# Predictions of a model fitted to DFT (not first-principles results)

| Compound | Symmetry | System | Functional | Remark | Result |
|---|---|---|---|---|---|
| Ca4La12Hf5Ta15(01-12) slab | R3, #146 | - | ML-GGA-PBEsol | - | work function 2.87 eV |
| SnTa2F6 | C2/c, #15 | Cl_F defect, in the growth regime where the defect forms most readily | ML-r2SCAN with HSE06 band edges | further charges may be stable | formation energy with Fermi level in mid gap 0.82 eV |